compound & space group & system & method & remark & result \\
\hline
AlPdIrMg & F$\bar{4}$3m, No. 216 & - & ML-DFT (r2SCAN) & - & rms band velocity at the Fermi level 7.56 ×10⁵ m/s \\
dicalcium aluminate & P2$_1$2$_1$2$_1$, No. 19 & 300 K & ML-DFT (r2SCAN) & - & median lifetime of heat-carrying phonons 7.8 ps \\
Ga$_7$PtY$_2$ & I4/mmm, No. 139 & - & ML-DFT (r2SCAN) & - & optical reflectivity R at 633 nm 61.7 % \\
Al–La–Ba–Si–O glass (13.3 at.% Al, 10.5 at.% La, 8.9 at.% Ba, 7.6 at.% Si and 59.8 at.% O) & - & - & ML-r²SCAN with HSE06's shift & a learned potential made the glass; this method failed a lab check & n at 633 nm 1.776 \\
Al$_2$GaPtSr$_2$ & P4mm, No. 99 & - & ML-DFT (r2SCAN) & - & worst-axis resistivity scaling figure of merit ρ$_0$ × λ 88 ×10⁻¹⁶ Ω m² \\
Pm-3n W(110) on Fm-3m SnTe(111) & - & - & ML-r²SCAN+rVV10 with HSE06 band edges & this method failed a lab check & p-type Schottky barrier height -0.01 eV \\
NiAg$_4$Ge$_2$S$_7$ & Cc, No. 9 & - & ML-DFT (r2SCAN) & - & ΔE to next CB 0.12 eV \\
K$_2$MgS$_2$O$_8$ & R$\bar{3}$m, No. 166 & - & ML-r²SCAN shifted to the HSE06 gap & - & predicted absorption onset relative to the band gap 1.166 eV \\
Ni$_3$Cu$_2$Fe$_4$Cs$_9$F$_{27}$ & P$\bar{1}$, No. 2 & - & ML-r²SCAN+U & - & predicted smallest valence-to-conduction band separation at the same k-point 0.37 eV \\
BaSe$_6$N$_8$ & Imm2, No. 44 & - & ML-hybrid DFT (HSE06) & - & refractive index 2.12 \\
Au$_2$SnTi$_3$SrO$_{12}$ & P4/nbm, No. 125 & 300 K & ML-DFT (r2SCAN) & - & volumetric specific heat at constant volume 2.64 MJ/(m³ K) \\
Cu2ZnSiTe2S2 & Fmm2 & (100) surface, from the bulk band edges & ML-DFT (r2SCAN) & - & electron affinity χ 4.36 eV \\
iron monoboride & R$\bar{3}$m, No. 166 & neutral V$_{\mathrm{B}}$, at the B-rich extreme & ML-DFT (r2SCAN) & - & defect formation energy without geometry optimisation 1.11 eV \\
GaZn$_2$Pt$_2$PdAu$_3$ & Amm2, No. 38 & - & ML-DFT (r2SCAN) & - & lowest principal unscreened plasma frequency 5.29 eV \\
CrInCoO$_6$ & P312, No. 149 & - & ML-hybrid DFT (HSE06) & - & electronic zero-frequency reflectivity R(0) 0.233 \\
copper aluminum disulfide & I$\bar{4}$2d, No. 122 & F$_{\mathrm{S}}$, under the most favorable growth conditions for the defect & ML-r²SCAN with HSE06 band edges & further charges may be stable & E$_f$(q = -1, E$_F$ = E$_{VBM}$) 4.67 eV \\